Surrogate-model predictions for materials that may not exist (not first-principles results):

With ML-r2SCAN, we obtain for Fe6Mg5Sn in Cmmm a net spin moment of 0.886 Bohr magnetons per atom. With ML-r2SCAN, we obtain for AgSn8Ge3Pd2Au4 in Ima2 a vt of 1.48 km s⁻¹. Calculations on TaNi3P2H3O12 in R-3 with ML-r2SCAN+U yield a volume magnetization μ0M of 0.006 T. Calculations on β-Ba2TiO4 (10-1) deposited on cubic BeSe (100) with ML-r2SCAN+rVV10 with HSE06 band edges yield an electron barrier from BeSe into Ba2TiO4 of 0.10 eV. With ML-r2SCAN+rVV10, we obtain for Pd(111) on NiSi2(110) (fluorite structure) (remark: this method failed a lab check) a work of adhesion (limited to the metal's work of cohesion) of 3.87 J m⁻². With ML-r2SCAN, we obtain for the V_Ge⁰ defect in PdIrGe in F-43m (in the germanium-rich limit) a change in net magnetisation of -0.01 μ_B. Calculations on MgPdBi2 in P-3m1 with ML-r2SCAN yield a cohesive energy of the solid of 2.88 eV/atom. Calculations on Mg2AgIn8 in P4/mmm with ML-r2SCAN yield a B/G of 5.90. Calculations on NaCe(CO3)2 in C2/c with ML-r2SCAN+U yield a gap to the next-higher conduction band in the same spin channel of 0.00 eV. Calculations on Y3Pd2Ga3 in P-62m with ML-r2SCAN yield an absorptive part ε2 of the interband dielectric function averaged from 800 to 2500 nm of 41.8. Calculations on Ba4PtAg3 in Pmm2 with ML-r2SCAN yield an Im ε_inter at ħω = 5 eV of 3.25. With ML-r2SCAN+rVV10, we obtain for Ba2CaH2Se4 in C2/m a single-crystal elastic constant C11 of 59 GPa. Calculations on BiInS3 in Pnma with ML-r2SCAN yield an energy separation between the two lowest conduction bands of 0.05 eV. With ML-r2SCAN+SOC, we obtain for CsRhTe2 in P63/mmc a spin splitting ΔEVB of 0.00 meV. Calculations on NbNiRh in Amm2 with ML-r2SCAN yield a ρ of 10.1 g/cm3. Calculations on LiBeBr3 in Cmc21 with ML-r2SCAN+SOC yield a spin splitting ΔEVB of 2.52 meV.